rhombohedral lead monofluoride [R-3m, #166] was studied in ML-r2SCAN+rVV10, where its spectral width of the indefinite-permittivity range equals 0.473 eV. Cu20Si3Ge [C2/m] was studied in ML-DFT (r2SCAN), where its spectral width of the indefinite-permittivity range equals 0.000 eV. tetragonal magnesium platinum aluminum germanide Mg3PtAl3Ge2 [I4/mmm, #139] was studied in ML-DFT (r2SCAN), where its spectral width of the indefinite-permittivity range equals 0.000 eV. Within ML-DFT (r2SCAN), monoclinic MgGa2Ni11Sn5 intermetallic [Cm, #8] is found to have a spectral width of the indefinite-permittivity range of 0.000 eV. orthorhombic PdRuRhIr intermetallic [Pmm2, #25] was studied in ML-DFT (r2SCAN), where its spectral width of the indefinite-permittivity range equals 0.000 eV. tetragonal VMo4W intermetallic [P4/mmm, #123] was studied in ML-DFT (r2SCAN), where its spectral width of the indefinite-permittivity range equals 0.000 eV. tetragonal Ca5Yb7Ga9SbPd7 [I-4m2, #119] was studied in ML-DFT (r2SCAN), where its spectral width of the indefinite-permittivity range equals 0.000 eV. tetragonal cobalt chromium phosphide Co3CrP4 [I-42m, #121] was studied in ML-DFT (r2SCAN), where its spectral width of the indefinite-permittivity range equals 0.000 eV. orthorhombic Mg4PtSn2 intermetallic [Cmmm, #65] was studied in ML-DFT (r2SCAN), where its spectral width of the indefinite-permittivity range equals 0.000 eV. hexagonal lanthanum copper silicide La2CuSi3 [P6/mmm, #191] was studied in ML-DFT (r2SCAN), where its spectral width of the indefinite-permittivity range equals 0.000 eV. Within ML-DFT (r2SCAN), orthorhombic YOGe2 [Cmcm, #63] is found to have a spectral width of the indefinite-permittivity range of 0.761 eV. orthorhombic hafnium zirconium nickel silicide HfZrNiSi4 [Cmcm, #63] was studied in ML-DFT (r2SCAN), where its spectral width of the indefinite-permittivity range equals 0.000 eV. orthorhombic cobalt tin silicide CoSn2Si2 [Pmmn, #59] was studied in ML-DFT (r2SCAN), where its spectral width of the indefinite-permittivity range equals 0.001 eV. Within ML-DFT (r2SCAN), trigonal Sr2MgAg6 intermetallic [P-3m1, #164] is found to have a spectral width of the indefinite-permittivity range of 0.000 eV. orthorhombic TiVScIr intermetallic [Pmmm, #47] was studied in ML-DFT (r2SCAN), where its spectral width of the indefinite-permittivity range equals 0.000 eV. Within ML-DFT (r2SCAN), orthorhombic lanthanum yttrium zinc sulfide La2YZnS5 [Cmc21, #36] is found to have a spectral width of the indefinite-permittivity range of 0.432 eV.